Calculated results with some random noise added

With approximate HSE06, we obtain for Al replacing a Hf atom next to a Sc atom occupying a Hf site in HfZrO4 (Pc) (an ordered alloy) a stabilization energy of the pair in Al_Hf(-1) + Sc_Hf(-1) → Al_Hf–Sc_Hf(-2) of -0.12 eV.